Estimates, from a fitted model

For each compound: ML-estimated transverse sound velocity [km/s]; ML-estimated volume per atom [Å³/atom]; ML-estimated volume modulus [GPa]; ML-estimated Young's modulus [GPa]
Pt0.8Al0.2 is 2.1, 14.67, 262, 219
Sr₃Tb₂Ag₃As₅ is 2.4, 24.2, 59, 87
La₃Al₅O₁₂ is 4.0, 12.21, 154, 203
TmNi₄Cd is 2.5, 14.22, 143, 165
BaSm₂O₄ is 2.8, 16.57, 110, 139
SrFe1.93Mo0.07As2 is 2.4, 18.96, 66, 87
ZnGa₂SnSe₆ (space group R3) is 2.0, 25.7, 37.2, 51
Pt₀.₈Fe₀.₂Ge₂ is 2.0, 16.87, 140, 116
Na₆LiRh₂Cl₁₃ is 1.9, 22.8, 22.3, 25.3
Al₀.₀₅Cr₁.₉₅O₃ is 4.7, 9.61, 233, 304
LuNi₀.₈₅Co₀.₁₅Sb is 2.6, 20.1, 104, 150
Ni2P3 is 3.7, 13.40, 144, 190
AlGaSb2 is 2.5, 28.6, 57, 77
RbBr₀.₁₅Cl₀.₈₅ is 1.6, 36.6, 16.4, 19.1
BrIPb is 1.1, 34.4, 19.1, 20.4
HfK₂ is 1.3, 50.9, 8.9, 9.7